Surrogate-model predictions

CoGe(100) with a Ho(0001) overlayer | ML-estimated r2SCAN+rVV10 | work of separation W_sep: 3.6 J/m^2